Estimated by a model fitted to DFT

We ran estimated r2SCAN+rVV10 on a film of orthorhombic TiSi(001) on orthorhombic Cu₃Sn(021) and found that its W_sep is 2.19 J m-2.

When a film of cubic Cu(111) on tetragonal BaSe₃(100) is calculated with estimated r2SCAN+rVV10 (remark: this method failed a lab check: work of separation), the W_sep is 1.69 J m-2.

When a film of cubic CaS(100) on tetragonal SnF₄(001) is calculated with estimated r2SCAN+rVV10, the W_sep is 0.56 J m-2.

When a film of orthorhombic Mo₂C(111) on cubic Ir₂P(100) is calculated with estimated r2SCAN+rVV10, the W_sep is 5.21 J m-2.

We ran estimated r2SCAN+rVV10 on Pnnm CuSe2(010) on Fm-3m Pd(111) and found that its W_sep is 1.98 J m-2.

We ran estimated r2SCAN+rVV10 on a film of tetragonal FeNi(001) on orthorhombic SiSe₂(110) (remark: this method failed a lab check: work of separation) and found that its W_sep is 0.7 J m-2.

We ran estimated r2SCAN+rVV10 on a film of tetragonal YSi₂(103) on tetragonal TiSb₂(110) and found that its W_sep is 1.64 J m-2.

We ran estimated r2SCAN+rVV10 on Mg(0001) on ZrO2(001) (baddeleyite structure) (remark: this method failed a lab check: a work of adhesion's change between two substrates) and found that its W_sep is 1.01 J m-2.

We ran estimated r2SCAN+rVV10 on Pbam Y4C5(010) on Fm-3m CeO2(111) (remark: this method failed a lab check: work of separation) and found that its W_sep is 2.59 J m-2.

When Fm-3m LiH(100) on F-43m ScNiSb(110) is calculated with estimated r2SCAN+rVV10, the W_sep is 0.72 J m-2.

When P4/mmm FePd(001) on Pnna GeAsSe(001) is calculated with estimated r2SCAN+rVV10 (remark: this method failed a lab check: work of separation), the W_sep is 1.63 J m-2.

When a film of cubic SrHg(110) on cubic PdGa(110) is calculated with estimated r2SCAN+rVV10, the W_sep is 2.13 J m-2.

We ran estimated r2SCAN+rVV10 on a film of monoclinic NbSb₂(201̄) on trigonal Te(101̄0) (remark: this method failed a lab check: work of separation) and found that its W_sep is 0.66 J m-2.

When a film of tetragonal Co₂B(110) on tetragonal NbIr(100) is calculated with estimated r2SCAN+rVV10, the W_sep is 4.96 J m-2.

When a film of cubic HgF₂(110) on rhombohedral BiAlO₃(112̄0) is calculated with estimated r2SCAN+rVV10, the W_sep is 1.88 J m-2.

When a film of tetragonal MnPt(110) on cubic Na₂Te(111) is calculated with estimated r2SCAN+rVV10 (remark: this method failed a lab check: work of separation), the W_sep is 0.71 J m-2.